Estimates for ideal, clean interfaces

crystal	theory	remark	work of separation [J/m²]
rock-salt NbN (100)/orthorhombic Ba$_{2}$ZnSb$_{2}$ (010) interface	ML-predicted r2SCAN+rVV10	this method failed a lab check: work of separation	0.94
hexagonal Mg (10$\bar{1}$0)/trigonal Ta$_{2}$C (0001) interface	ML-predicted r2SCAN+rVV10	-	3.23
Pm-3m Ti3InN(111) on Fd-3m ZnFe2O4(111)	ML-predicted r2SCAN+rVV10	this method failed a lab check: work of separation	3.12
cubic Ir (100)/tetragonal MnIr (110) interface	ML-predicted r2SCAN+rVV10	-	5.66
Pm-3m Po(100) on Pm-3m HfIr3(100)	ML-predicted r2SCAN+rVV10	-	2.57
cubic LaRu$_{2}$ (100)/cubic YSe (100) interface	ML-predicted r2SCAN+rVV10	-	1.79
TiO$_{2}$ (100) (P4$_{2}$/mnm)/trigonal Li$_{2}$ZrF$_{6}$ (10$\bar{1}$0) interface	ML-predicted r2SCAN+rVV10	-	0.35
antifluorite K$_{2}$S (111)/cubic LaAlO$_{3}$ (110) interface	ML-predicted r2SCAN+rVV10	-	0.37
I4/mcm Zr2Ni(110) on R-3 ZnTiO3(0001)	ML-predicted r2SCAN+rVV10	this method failed a lab check: work of separation	3.9
β-Co (111)/orthorhombic Nb$_{2}$C (100) interface	ML-predicted r2SCAN+rVV10	-	3.4
TiAl3-type NbGa$_{3}$ (112)/β-TeO$_{3}$ (01$\bar{1}$2) interface	ML-predicted r2SCAN+rVV10	this method failed a lab check: work of separation	3.51
body-centered cubic Mo (110)/cubic ZnS (111)B interface	ML-predicted r2SCAN+rVV10	this method failed a lab check: work of separation	2.28
monoclinic CuAl (001)/tetragonal InGaAs$_{2}$ (001) [zincblende (100)] interface	ML-predicted r2SCAN+rVV10	this method failed a lab check: work of separation	1.77
hexagonal MgB$_{2}$ (10$\bar{1}$0)/tetragonal MoSi$_{2}$ (101) interface	ML-predicted r2SCAN+rVV10	-	3.72
Pm-3m SmRh(111) on P-6m2 TaN(11-20)	ML-predicted r2SCAN+rVV10	-	3.65
Pbcn W2C(010) on I-42d AgInSe2(110)	ML-predicted r2SCAN+rVV10	this method failed a lab check: work of separation	2.12
CuAu-type NbIr (100)/tetragonal Pr$_{2}$O$_{2}$Te (101) interface	ML-predicted r2SCAN+rVV10	this method failed a lab check: work of separation	1.95
anti-ThCr2Si2-type Gd$_{2}$BiO$_{2}$ (001)/tetragonal TaP (103) interface	ML-predicted r2SCAN+rVV10	-	2.58
cubic Ir (110)/TaN (11$\bar{2}$0) (P$\bar{6}$2m) interface	ML-predicted r2SCAN+rVV10	-	3.14
P6/mmm BaAg5(10-10) on Pmmn Ag3Sn(001)	ML-predicted r2SCAN+rVV10	-	1.63
tetragonal SnO (001)/tetragonal CaMoO$_{4}$ (101) interface	ML-predicted r2SCAN+rVV10	-	0.32
hexagonal MoN (10$\bar{1}$0)/cubic LaPd$_{3}$ (110) interface	ML-predicted r2SCAN+rVV10	-	2.89
anti-CdI2-structured Nb$_{2}$C (01$\bar{1}$2) covered by Ca (111)	ML-predicted r2SCAN+rVV10	this method has passed no lab check, and failed one on pairs that react	2.04
P-6m2 WC(10-10) on P42/n Ag4SiO4(111)	ML-predicted r2SCAN+rVV10	this method failed a lab check: work of separation	1.48